compound & symmetry & system & theory & dissolution energy from the elemental solute [eV] \\
\hline
cubic Tm & Pm3̄n, #223 & isolated Cr solute atom & ML-DFT (r2SCAN) & 0.86 \\
Mg & I41/amd & dilute Ir solute & ML-DFT (r2SCAN) & -1.01 \\
hexagonal Zr & P6₃/mmc, #194 & isolated Sc solute atom & ML-DFT (r2SCAN) & -0.02 \\
V & P6/mmm & dilute Cu solute & ML-DFT (r2SCAN) & 0.26 \\
bcc Tc & - & isolated Fe solute atom & ML-DFT (r2SCAN) & 0.09 \\
body-centered cubic Ni & - & isolated Ga solute atom & ML-DFT (r2SCAN) & -1.00 \\
β-W & - & isolated Ru solute atom & ML-DFT (r2SCAN) & 0.11 \\
Hf & P63/mmc & dilute Sb solute & ML-DFT (r2SCAN) & -0.86 \\
hexagonal Ti & P6₃/mmc, #194 & isolated W solute atom & ML-DFT (r2SCAN) & 0.75 \\
cubic Sc & P4₁32, #213 & isolated W solute atom & ML-DFT (r2SCAN) & 1.06 \\
face-centered cubic Au & - & isolated Al solute atom & ML-DFT (r2SCAN) & -0.82 \\
α-Ta & - & isolated Cu solute atom & ML-DFT (r2SCAN) & 0.69 \\
Bi & R-3m & dilute Ru solute & ML-r2SCAN+rVV10 & 2.42 \\
tetragonal Sn & I4/mmm, #139 & isolated La solute atom & ML-DFT (r2SCAN) & -1.65 \\
fcc Cu & - & isolated Ru solute atom & ML-DFT (r2SCAN) & 1.06 \\
hexagonal Zn & P6₃/mmc, #194 & isolated P solute atom & ML-DFT (r2SCAN) & 0.72 \\
hexagonal C & P6₃/mmc, #194 & isolated Se solute atom & ML-r2SCAN+rVV10 & 6.04 \\
cubic Rh & Fm3̄m, #225 & isolated S solute atom & ML-DFT (r2SCAN) & 1.07 \\
In & R-3m & dilute Ge solute & ML-r2SCAN+rVV10 & 0.70 \\
cubic Al & Fm3̄m, #225 & isolated Ga solute atom & ML-DFT (r2SCAN) & 0.30 \\
cubic Mo & Im3̄m, #229 & isolated Ga solute atom & ML-DFT (r2SCAN) & -0.22 \\
cubic Pt & Fm3̄m, #225 & isolated Ba solute atom & ML-DFT (r2SCAN) & 1.43 \\
cubic Ag & Fm3̄m, #225 & isolated Ti solute atom & ML-DFT (r2SCAN) & 0.60 \\
cubic Nb & Im3̄m, #229 & isolated Si solute atom & ML-DFT (r2SCAN) & -1.10 \\